# A fitted model's guesses (not simulated directly)

I4/mmm Mn2Au(110) on Pm-3m Cu3Au(111) | ML-r2SCAN+rVV10 | contact potential difference V_CPD -0.35 eV
InRu2VN (P4/mmm) | ML-r²SCAN | 450 nm reflectance 52.0 %
YHo2SiB4Ru3 (C2) | ML-r²SCAN (remark: 4f levels left out) | estimated electronic band gap Eg with SOC included 0.00 eV
CuPd5Sc6 (Immm) | ML-r²SCAN | minimum unscreened plasma frequency 5.36 eV